{"compound": "K8MgBi4Pd3 intermetallic", "space_group": "P1", "method": "ML-r2SCAN+rVV10", "hole mass [m_e]": 2.4}
{"compound": "CsGaAsH", "space_group": "P3m1", "method": "ML-r2SCAN", "hole mass [m_e]": 0.6}
{"compound": "Cs4Zn2SeI11", "space_group": "R3m", "method": "ML-r2SCAN+rVV10", "hole mass [m_e]": 1.9}
{"compound": "Al5Sb4P", "space_group": "P21", "method": "ML-r2SCAN+rVV10, without spin-orbit coupling, averaged at 300 K, over all directions", "mean hole mass [mₑ]": 0.5}